A fitted model's guesses for known or invented materials (not simulated directly).

- Sr2PdIn7 in P-4m2: ML-r2SCAN stiffness matrix element C66 17.4 GPa